Machine-learning estimates, not calculations

WC(11-20) [P-6m2] deposited on Pd2B(010) [Pnnm] by ML-predicted r2SCAN+rVV10 => work per unit area to separate the interface into two free surfaces 3.08 J m-2